These calculated values have been blurred a little, so none is exact

At the approximate HSE06 level, a complex of one Ge atom in place of a host Al atom and Cl occupying one O site at nearest-neighbour separation in α-Al2O3 shows a binding energy (positive if they attract) (Fermi level at mid-gap) of -0.91 eV. At the approximate HSE06 level, a complex of As at a N site and interstitial N in wurtzite GaN (remark: As_N–N_i(+3) has rearranged away from the named sites) shows a binding energy of the pair in charge state +3 of 1.85 eV. According to approximate r2SCAN, the +1 state of diffusing In interstitials in ZrO2 (monoclinic) has a migration barrier (within the (1 0 0) plane) of 2.29 eV. According to approximate HSE06, the Ti_Hf-H_i pair in monoclinic HfO2 has a binding energy for E_F pinned at mid-gap of 0.38 eV. According to approximate r2SCAN, Sb_i with charge +5 in InGaZnO4 (P2/m) (ordered crystalline) (remark: In r2SCAN a form with the displaced host atom further from the guest, or the host further rearranged, lies up to 0.8 eV below the lowest compact form; The lowest form's or the saddle's largest moves, in the smaller cell and then in HSE06, add up to over 0.8 Å, so HSE06's value is less sure) has a diffusion barrier (along [0 1 0]) of 2.38 eV. At the approximate HSE06 level, a single Al atom replacing Si as a nearest neighbour of C on the Si sublattice in 4H-SiC shows an association energy for Al_Si(-1) + C_Si(0) → Al_Si–C_Si(-1) of 0.04 eV. According to approximate HSE06, B on Si's site next to Hf on Si's site in β-Si3N4 (P63/m) has a transition level above valence band (0/-1) of 1.41 eV. According to approximate r2SCAN, diffusing Cl interstitials carrying total charge +1 in wurtzite AlN has a long-range migration barrier (in all three dimensions) of 1.43 eV. At the approximate HSE06 level, Se on As's site next to a vacancy of As in zinc-blende GaAs (remark: the host may rearrange around Se_As–v_As(0); Se_As–v_As can rearrange into a lower defect; v_As can rearrange into a lower defect) shows a fixed-charge binding energy for Se_As(+1) + v_As(-1) → Se_As–v_As(0) of 0.37 eV. At the approximate HSE06 level, the Li_Mg-N_O complex in rock-salt MgO shows a (+3/0) level measured from the valence band maximum of 1.09 eV. According to approximate HSE06, the K_Sn-V_Sn complex in α-SnO (P4/nmm) (remark: the host may rearrange around K_Sn–v_Sn(-1); at or just beyond a band edge in HSE06) has a -1/-3 ionization level above the VBM of -0.01 eV. According to approximate HSE06, Ga on Hf's site next to W on Hf's site in HfZrO4 (Pc) (an ordered alloy) (remark: a level of Ga_Hf–W_Hf may be missing) has a binding energy evaluated at mid-gap of 0.33 eV. At the approximate HSE06 level, the Hf_Y substitutional defect adjacent to N substituting for O in bixbyite Y2O3 shows a binding energy in the neutral charge state of 3.21 eV. According to approximate r2SCAN, vacancy-mediated W_Ta (V_Ta partner) in Ta (Im-3m) (bcc) has an energy barrier for diffusion (excluding formation) (in all three dimensions) of 1.86 eV. At the approximate HSE06 level, B on N's site next to Be on B's site in bulk hexagonal BN (remark: B_N–Be_B(+1) may not be converged; B_N(+1) may not be converged) shows a binding energy of the complex formed via B_N(+1) + Be_B(0) → B_N–Be_B(+1) of 3.28 eV. According to approximate HSE06, a complex of As at a Ge site and substitutional P on the Ge sublattice in germanium has a E_B (neutral) of 0.19 eV. At the approximate HSE06 level, the C_O-V_O complex in α-quartz SiO2 (remark: C_O–v_O(0) has rearranged away from the named sites; C_O–v_O(-1) has rearranged away from the named sites) shows a 0/-1 ionization level above the VBM of 3.7 eV. At the approximate HSE06 level, a nearest-neighbor pair of a vacancy on the oxygen site and carbon substituting for nitrogen in Si2N2O (Cmc21) shows a +1/0 level, VBM-referenced of 1.89 eV. According to approximate r2SCAN, Co_i with charge 0 in MoS2 (P63/mmc) (bulk 2H, unpaired electrons: 1) has a rate-limiting migration barrier (within the (0 0 1) plane) of 0.79 eV. At the approximate HSE06 level, the 1NN complex of the H interstitial with the S-on-C substitution in diamond shows a position of the 0/-1 level above the VBM of 5.2 eV. According to approximate DFT-r2SCAN, titanium-vacancy-assisted migration of titanium-site vanadium in TiN has a 3D migration energy barrier Em of 3.67 eV. According to approximate r2SCAN, interstitial Ta diffusion in AlAs (F-43m) (zinc-blende, charge +2, unpaired electrons: 3) (remark: If the spin changes on the way, to 1 unpaired electrons, the barrier in r2SCAN could be as low as 2.27 eV; If the spin changes on the way, to 1 unpaired electrons, the barrier in HSE06 could be as low as 2.34 eV) has a diffusion barrier (in all three dimensions) of 2.42 eV. According to approximate HSE06, a phosphorus vacancy beside a Sn_In substitution in zinc-blende InP has a binding energy of the 0 complex of 0.64 eV. According to approximate r2SCAN, vacancy-assisted Cu on Zn sites (with V_Zn) in the -3 charge state in ZnSe (zinc-blende) (remark: The guest and the vacancy have formal charges of one sign, so they may repel, and be kept together only by the definition) has a migration barrier (in all three dimensions) of 1.23 eV.